Estimated by a model fitted to DFT

Compound  Theory  Work of separation [J m⁻²]
ZnV2O6(201)/PbTe(100) stack  surrogate r²SCAN+rVV10  0.42